Surrogate-model predictions

ML-estimated HSE06 hybrid DFT run on diamond-cubic Ge (Fd-3m), Bi on Ge's site next to interstitial Na finished: binding energy (Bi_Ge^• + Na_i^• ⇌ (Bi_Ge–Na_i)^••, energy released on pairing) = -0.26 eV
ML-estimated HSE06 hybrid DFT run on 4H-carborundum, O_i–Pd_Si pair finished: binding energy (Pd_Si^× + O_i^• ⇌ (Pd_Si–O_i)^•, energy released on pairing) = 1.05 eV
ML-HSE06 hybrid DFT run on beta-gallia, N_i–Na_Ga pair (remark: shallow levels aren't counted) finished: (-/2-) CTL above the VBM = 3.46 eV
surrogate HSE06 hybrid DFT run on β-Si3N4 (P63/m), Y on Si's site next to interstitial H finished: binding energy (neutral pair from neutral constituents, energy released on pairing) = 4.61 eV
ML-r2SCAN meta-GGA run on calcium difluoride (CaF2) (Fm-3m, #225), Ta–vacancy pair moving on the Ca sublattice, fluorite-type, charge state -1 finished: migration barrier = 2.63 eV
ML-predicted HSE06 hybrid DFT run on tetragonal germanium oxide, Li_i–Sr_Ge pair (remark: shallow levels aren't counted) finished: (0/-) CTL above the VBM = 1.06 eV
ML-predicted HSE06 hybrid DFT run on wurtzite GaN (P63mc), As on N's site next to F on N's site finished: binding energy (p-type limit, E_F = E_v, energy released on pairing) = -0.2 eV
ML-HSE06 hybrid DFT run on gallium(III) antimonide (GaSb), Cu_i–Te_Sb pair (remark: shallow levels aren't counted) finished: (2+/0) CTL above the VBM = 0.62 eV
ML-HSE06 hybrid DFT run on ceria (cerium(IV) oxide) (Fm-3m, #225), Sn_Ce–N_O pair finished: binding energy (neutral pair from neutral constituents, energy released on pairing) = 0.49 eV
estimated HSE06 hybrid DFT run on alpha-aluminium oxide (R-3c, #167), Be_i–Si_Al pair (remark: shallow levels aren't counted) finished: (3+/+) CTL above the VBM = 5.01 eV
ML-estimated HSE06 hybrid DFT run on α-quartz SiO2 (P3221), Mg on Si's site next to Sc on Si's site finished: binding energy (Mg_Si′ + Sc_Si′ ⇌ (Mg_Si–Sc_Si)′′, energy released on pairing) = -0.18 eV
surrogate HSE06 hybrid DFT run on indium gallium zinc oxide (InGaZnO4) (P2/m, #10), V_O–Y_Ga pair, compositionally ordered alloy (remark: shallow levels aren't counted) finished: (2+/0) CTL below the CBM = 0.41 eV
ML-estimated HSE06 hybrid DFT run on rutile tin(IV) oxide, Zn_Sn–As_O pair finished: binding energy (neutral pair from neutral constituents, energy released on pairing) = 3.71 eV
ML-HSE06 hybrid DFT run on monoclinic hafnium dioxide, Se_O–Al_Hf pair finished: binding energy (E_F = E_v + E_g/2, energy released on pairing) = 1.36 eV
estimated r2SCAN meta-GGA run on titanium(IV) oxide (TiO2) (P4_2/mnm, #136), interstitial Ta diffusion, rutile, charge state +3 finished: migration barrier = 1.74 eV
ML-predicted HSE06 hybrid DFT run on aluminium arsenide (AlAs), Ba_Al–B_Al pair finished: binding energy (neutral pair from neutral constituents, energy released on pairing) = 0.61 eV
ML-HSE06 hybrid DFT run on ordered Hf0.5Zr0.5O2 (Pc, #7), V_O–Ca_Hf pair, compositionally ordered alloy finished: binding energy (Ca_Hf′′ + V_O^× ⇌ (Ca_Hf–V_O)′′, energy released on pairing) = 0.09 eV
ML-r2SCAN meta-GGA run on lithium metatantalate (LiTaO3) (R3c, #161), interstitial Ga diffusion, rhombohedral, charge state +3 finished: migration barrier = 1.93 eV
ML-estimated HSE06 hybrid DFT run on monoclinic zirconium oxide, Fe_i–Mn_Zr pair (remark: shallow levels aren't counted) finished: (+/0) CTL above the VBM = 2.44 eV
estimated HSE06 hybrid DFT run on gallium monophosphide (GaP), H_i–In_Ga pair finished: binding energy (In_Ga^× + H_i^• ⇌ (In_Ga–H_i)^•, energy released on pairing) = 0.09 eV
estimated HSE06 hybrid DFT run on zircon-type ZrSiO4, C_Zr–Be_Si pair (remark: shallow levels aren't counted) finished: (2+/+) CTL above the VBM = 0.28 eV
ML-estimated HSE06 hybrid DFT run on 2H-WSe2 (P63/mmc), Mo on W's site next to Ta on W's site finished: binding energy (Mo_W^× + Ta_W′ ⇌ (Mo_W–Ta_W)′, energy released on pairing) = -0.16 eV
ML-HSE06 hybrid DFT run on h-BN (P63/mmc), interstitial Cl next to interstitial Fe finished: binding energy (neutral pair from neutral constituents, energy released on pairing) = 2.28 eV
ML-predicted HSE06 hybrid DFT run on rhombohedral lanthanum aluminum oxide (R-3c, #167), H_i–Fe_La pair finished: binding energy (p-type limit, E_F = E_v, energy released on pairing) = 0.45 eV